| compound | symmetry | theory | surface energy σ [J/m2] |
|---|---|---|---|
| TiAlLa$_{3}$Te$_{7}$(21-31) surface | No. 173 | ML-r2SCAN+rVV10 | 0.6 |